Neither calculated nor measured, every value below is a machine-learned model's estimate of what the named method would find. Some random noise has been added.

ML-estimated DFT-HSE06 puts the binding energy (positive if they attract) (between neutral defects) for a vacancy of Ga next to interstitial H in zinc-blende GaSb (F-43m) at about 1.68 eV.
The neutral binding energy (referenced to the two isolated neutral defects, positive if pairing is favoured) obtained with ML-estimated DFT-HSE06 for the first-neighbour pair formed by an extra platinum atom on the monolayer and the gold adatom in ML MoS$_2$ is about 3.1 eV.
For a vacancy of In next to interstitial Na in bixbyite In2O3 (Ia-3), the E$_{b}$ for neutral defects (isolated defects minus complex) at the ML-estimated DFT-HSE06 level of theory is about 4.5 eV.
ML-estimated DFT-HSE06 binding energy of the complex for neutral defects (energy released on pairing) for Ca at the Ti position next to interstitial Cl (Ca_Ti–Cl_i) in tetragonal O3SrTi (I4/mcm, tetragonal): about 1.2 eV.
For a complex of W at an interstitial site and a Sn vacancy defect in α-stannous oxide (#129), ML-estimated DFT-HSE06 gives the binding energy (positive if they attract) (between neutral defects) as about 1.70 eV.
Going by ML-estimated DFT-HSE06, the binding energy (positive if they attract) (between neutral defects) for the N-F pair (N_S–F_i) in molybdenite (MoS2) (P63/mmc, hexagonal) should be 1.3 eV.
Checked the ML-estimated DFT-HSE06 defect-pair binding energy for the Zr_Mo substitutional defect next to a single niobium adatom in ML MoS$_2$ (remark: all defects neutral) and got 1.8 eV.
The ML-estimated DFT-HSE06 number for the complex binding energy (> 0 is attractive) for neutral pair from neutral constituents of interstitial Nb next to interstitial Ru in ZrSiO4 (I41/amd) is 0.53 eV.
The pair binding energy for neutral defects (energy released on pairing) obtained with ML-estimated DFT-HSE06 for the La-vacancy pair (La(Ga)–V(Ga)) in InGaZnO4 (#10, an ordered alloy) is 0.9 eV.
For the complex binding energy (energy cost of separating the pair) for neutral pair from neutral constituents for the Bi_P-Ta_In complex in ZB InP, the ML-estimated DFT-HSE06 value is 0.3 eV.
